Estimates, from a fitted model

ML-estimated static dielectric constant:
La₂MnRuO₆: 23.1
MgTa₂CO₈ (P2/c): 15.8
Ba₆Ta₂SeN₆: 19.5
Ca₄LuB₃O₁₀: 10.2
GeO₄Sn: 13.6
EuHO: 12.5
Nd₂Sr₃Fe₄O₁₂ (Pna2₁): 23.7
K₃PW₃O₁₃: 14.3
Rb₂MgO₂: 9.9
Tb₄Si₂Se₃O₇: 14.3
Zn₄YbB₃O₁₀: 9.5
Mg0.97Fe0.03O: 10.4
SmGdTaO₆: 24.2
Mn₂VHS₅ (Pnma): 13.1
Sr₀.₈Ba₀.₂CO₃: 8.4
NbNCl₈S: 5.6
Ba₂CdGe₂O₇: 9.5
TbGaO₃: 16.4
Li₂MgO₄Zr: 15.8
Ca0.6Sr0.4MnO3 (Pnma): 37.1
Ca2BaWO6: 21.3
CdDyNaS₂Se: 12.8
Nd₂MnCoO₆: 17.8
BeSiP₂: 10.2